| compound | symmetry | system | functional | remark | result |
|---|---|---|---|---|---|
| cubic calcium phosphide Ca3P2 | Ia-3, cubic | - | ML-hybrid DFT (HSE06) | - | predicted Eg 2.38 eV |
| amorphous SiO2/HfO2 with an oxide layer of 75% Lu and 25% Mg | - | - | ML-DFT (r2SCAN) | a learned potential made the glass; this method failed a lab check; the HfO2 is largely crystalline | gate threshold voltage shift -0.264 V |
| Cu2CdGeS4 | Pc | Cu vacancy, in the growth that favours it most | ML-r2SCAN with HSE06 band edges | further charges may be stable | defect formation energy at mid-gap 0.11 eV |
| cubic K2LuIO6 | Fm-3m, cubic | T = 300 K | ML-DFT (r2SCAN) | - | κL (isotopically pure) 7.7 W m-1 K-1 |
| cubic Mg2Sn(111)/trigonal La2O3(01-11) junction | - | - | ML-r2SCAN+rVV10 with HSE06 band edges | - | ΔEv (Mg2Sn relative to La2O3) 3.96 eV |
| monolayer SnSe2 on an Ir(110) electrode | - | - | ML-r2SCAN+rVV10 with HSE06 band edges | this method failed a lab check | electron Schottky barrier 0.27 eV |
| tetragonal YFe7Si4Sn2Rh | I-4m2, tetragonal | - | ML-DFT (r2SCAN) | - | Drude plasma energy ħΩ_p 2.16 eV |
| tetragonal C2H8MnN10 | I4/mmm, tetragonal | - | ML-DFT (r2SCAN) | - | static dielectric constant 5.04 |
| monoclinic Ca5Si2N6 | C2/m, monoclinic | substitutional Li impurity at the Ca site (Li_Ca), growth conditions most conducive to defect formation | ML-r2SCAN with HSE06 band edges | further charges may be stable | defect formation energy at mid-gap 0.24 eV |
| tetragonal ZnSiP2 | I-42d, tetragonal | - | ML-DFT (r2SCAN) | - | isotope-pure κph at T = 300 K, averaged over directions (BTE, r2SCAN) 30.2 W m-1 K-1 |
| triclinic Mg2Bi2Sb2TeMoO16 | P1, triclinic | - | ML-DFT (r2SCAN) | - | ΔHf -1.76 eV/atom |
| amorphous Zr–Cu–P (60 at.% Zr, 18 at.% Cu and 22 at.% P) | - | - | ML-DFT (r2SCAN) | a learned potential made the glass | formation energy per atom (E_form) -0.63 eV/atom |
| La2CAs | Fd-3m | - | ML-r2SCAN+rVV10 | - | shear modulus 30.5 GPa |
| tetragonal Ca-Pd-Bi compound CaPd2Bi5 | I4/mmm, tetragonal | - | ML-r2SCAN+rVV10 | - | Drude plasma energy ħΩ_p 4.72 eV |
| amorphous Ge–Si–Sb–Se (34 at.% Ge, 15 at.% Si, 7 at.% Sb and 44 at.% Se) | - | - | an ML model of a learned potential | - | density 4.23 g/cm3 |
| hexagonal WMoSeS3 | P-6m2, hexagonal | neutral S vacancy (V_S), at the S-rich extreme | ML-DFT (r2SCAN) | - | formation energy E_f 3.33 eV |
| β-Al1.25In0.5Ga0.25O3/β-Al0.5In0.5GaO3 heterojunction, strained to β-Al1.5Ga0.5O3 (010) | - | - | an ML model of a dielectric-dependent hybrid+SOC | this method failed a lab check | ΔEv (β-Al1.25In0.5Ga0.25O3 relative to β-Al0.5In0.5GaO3) -0.36 eV |
| amorphous HfO2/PdHf interface | - | - | ML-DFT (r2SCAN) | a learned potential made the glass; this method failed a lab check | effective work function 3.60 eV |
| monoclinic SnHPO4 | P2_1/c, monoclinic | substitutional F impurity at the O site (F_O) | ML-r2SCAN+rVV10 with HSE06 band edges | further charges may be stable | (+/0) donor level above the valence band 2.75 eV |
| In0.75Al0.1875Ga0.0625As/In0.4375Al0.0625Ga0.5As heterojunction, strained to InP (001) | - | - | ML-HSE06+SOC | this method failed a lab check | ΔEc (In0.4375Al0.0625Ga0.5As relative to In0.75Al0.1875Ga0.0625As) 0.00 eV |
| monoclinic strontium cadmium titanium oxide SrCdTi2O6 | C2/c, monoclinic | - | ML-DFT (r2SCAN) | - | electron effective mass 1.69 m0 |
| tetragonal strontium palladium gallium germanide SrPdGaGe2 | I-4m2, tetragonal | - | ML-DFT (r2SCAN) | - | shear modulus 34.8 GPa |
| In0.3125Al0.6875As0.75Sb0.25/InAs heterojunction, strained to GaAs (001) | - | - | ML-HSE06+SOC | this method failed a lab check | ΔEc (InAs relative to In0.3125Al0.6875As0.75Sb0.25) -0.83 eV |
| SiO2/HfO2 (amorphous, oxide dipole layer with Sn/Ti = 75/25) | - | - | ML-DFT (r2SCAN) | a learned potential made the glass; this method failed a lab check; the HfO2 is largely crystalline | gate threshold voltage shift -0.071 V |